Machine-learning estimates, not calculations

- bixbyite In2O3 (Ia-3), Zn on In's site next to a vacancy of In: ML-estimated DFT-HSE06 binding energy ((Zn_In-V_In) (q = +1) formed from Zn_In (q = 0) + V_In (q = +1), energy cost of separating the pair) 1.48 eV
- m-hafnium oxide, interstitial Cr complexed with an O self-interstitial (Cr_i–O_i): ML-DFT-HSE06 binding energy ((Cr_i-O_i) (q = 0) formed from Cr_i (q = +2) + O_i (q = -2), energy cost of separating the pair) 1.65 eV